Estimated by a model fitted to DFT

Pt(100) (Fm-3m) on top of ZrPtGe(001) (Pnma)
functional: ML-estimated r2SCAN+rVV10
work of separation: 4.53 J/m²

PdCoO2(01-12) (R-3m) on top of Sr3P4(010) (Fdd2)
functional: ML-estimated r2SCAN+rVV10
remark: this method failed a lab check: work of separation
work of separation: 1.31 J/m²

Sr(001)/Li2CO3(001)
functional: ML-estimated r2SCAN+rVV10
remark: this method failed a lab check: a work of adhesion's change between two substrates
work of separation: 0.58 J/m²

Ni(110) (Fm-3m) on top of Rh(100) (Fm-3m)
functional: ML-estimated r2SCAN+rVV10
work of separation: 4.29 J/m²

ZrS(001) (P4/nmm) on top of WC(10-10) (P-6m2)
functional: ML-estimated r2SCAN+rVV10
work of separation: 2.85 J/m²

Ca2PI(0001) (R-3m) on top of LiBr(110) (Fm-3m)
functional: ML-estimated r2SCAN+rVV10
work of separation: 0.17 J/m²

TaN(100) (Fm-3m) on top of Ni3N(11-21) (P6322)
functional: ML-estimated r2SCAN+rVV10
work of separation: 3.39 J/m²

TiAl(101) (P4/mmm) on top of Ag5SbS4(110) (Cmc21)
functional: ML-estimated r2SCAN+rVV10
remark: this method failed a lab check: work of separation
work of separation: 2.37 J/m²

Rb2Te(111) (Fm-3m) on top of K3AuO(110) (Pm-3m)
functional: ML-estimated r2SCAN+rVV10
work of separation: 0.39 J/m²

Au(100) (Fm-3m) on top of Nd2O2Se(0001) (P-3m1)
functional: ML-estimated r2SCAN+rVV10
remark: this method failed a lab check: work of separation
work of separation: 1 J/m²

FeCo(110) (Pm-3m) on top of TiO(201) (C2/m)
functional: ML-estimated r2SCAN+rVV10
work of separation: 3.35 J/m²

PrMg(100) (Pm-3m) on top of HfIr3(111) (Pm-3m)
functional: ML-estimated r2SCAN+rVV10
work of separation: 3.52 J/m²